Calculated results with some random noise added

Within approximate HSE06, Al on Si's site next to interstitial C in diamond cubic Si (Fd-3m) (remark: Al_Si–C_i can rearrange into a lower defect) is found to have a 0/-1 thermodynamic level below the CBM of 0.5 eV.

N on O's site next to Nb on Hf's site in monoclinic HfO2 was studied in approximate HSE06, where its -1/-2 thermodynamic level below the CBM equals 0.5 eV.

In in interstitial configuration in the +1 charge state in SiGe (ordered zinc-blende) was studied in approximate HSE06 (remark: In r2SCAN the search met a form with two or more host atoms on other elements' sites, 1.3 eV under the path's top), where its migration energy (in all three dimensions) equals 1.41 eV.

B_i^+3 in Si2N2O (orthorhombic) was studied in approximate r2SCAN, where its activation energy for migration (along [0 0 1]) equals 1.2 eV.

A nearest-neighbor pair of Si in place of one Ga atom and S replacing an As atom in zinc-blende GaAs was studied in approximate HSE06, where its energy lowering upon pairing, S_As(+1) + Si_Ga(+1) → S_As–Si_Ga(+2) equals -0.67 eV.

A nearest-neighbor pair of sulfur replacing an oxygen atom and a S_O substitution in wurtzite ZnO was studied in approximate HSE06, where its ε(+2/0) referenced to the valence band edge equals 1.04 eV.

Within approximate HSE06, the P_Te-V_Cd pair in zinc-blende CdTe (remark: the host may rearrange around P_Te–v_Cd(+1); the host may rearrange around P_Te–v_Cd(-1); P_Te–v_Cd can rearrange into a lower defect) is found to have a ε(+1/-1) referenced to the valence band edge of 0.12 eV.

Within approximate r2SCAN, the Fe interstitial [+1] in SnO (P4/nmm) (tetragonal, unpaired electrons: 3) is found to have a migration energy (within the (0 0 1) plane) of 0.76 eV.

An extra H atom between lattice sites immediately neighbouring the Si-on-Hf substitution in zircon-type HfSiO4 was studied in approximate HSE06 (remark: some electrons of Si_Hf–H_i(-3) may be the host's own), where its transition level above valence band (-1/-3) equals 6.91 eV.

The nearest-neighbour pair of one Li atom in place of a host Be atom and one F atom in place of a host O atom in wurtzite BeO was studied in approximate HSE06, where its binding energy (Fermi level at mid-gap) equals 1.12 eV.

A nearest-neighbor pair of a vacant zirconium site and chlorine substituting for oxygen in monoclinic ZrO2 was studied in approximate HSE06 (remark: Cl_O–v_Zr can rearrange into a lower defect; the host may rearrange around v_Zr(-2); v_Zr can rearrange into a lower defect), where its charge-conserving binding energy for Cl_O(+1) + v_Zr(-2) → Cl_O–v_Zr(-1) equals 3.6 eV.

Within approximate HSE06, the nearest-neighbour pair of the Mg_Ti substitutional defect and a single La atom replacing Sr in tetragonal SrTiO3 (remark: sensitive to the host's soft mode; the perfect host can distort, which the reference lacks; the host may rearrange around La_Sr–Mg_Ti(+1); the host may rearrange around Mg_Ti(0)) is found to have a binding energy (attraction positive) for La_Sr(+1) + Mg_Ti(0) → La_Sr–Mg_Ti(+1) of 0.15 eV.

Within approximate HSE06, Sb substituting for Sn paired with a missing O atom in cassiterite (SnO2) is found to have a binding energy when E_F lies at the conduction band's bottom of 0.27 eV.

Within approximate r2SCAN, the Si_Ga–V_Ga complex in charge state -2 in zinc-blende GaSb is found to have a migration energy (in all three dimensions) of 1.69 eV.

A vacancy of Si next to interstitial O in beta-Si3N4 was studied in approximate HSE06 (remark: v_Si–O_i(+2) can rearrange into a lower defect; v_Si–O_i(0) can rearrange into a lower defect; v_Si–O_i can rearrange into a lower defect), where its +2/0 level below the conduction band minimum equals 4.54 eV.

Within approximate HSE06, Ge on Ga's site next to interstitial O in β-Ga2O3 is found to have a pair binding energy (Ge_Ga(+1) + O_i(-2) → Ge_Ga–O_i(-1)) of 1.13 eV.